Estimated by a model fitted to DFT

## diamond cubic Si in Fd-3m, Pd substituting for Si in the first coordination shell of Ag at a site normally held by Si
estimated HSE06 results
pair binding energy (Ag_Si(-1) + Pd_Si(0) → Ag_Si–Pd_Si(-1)): 1.75 eV

## HfSiO4 in I41/amd, Mn_Si-Na_i pair
estimated HSE06 results
binding energy of the neutral pair: 4.62 eV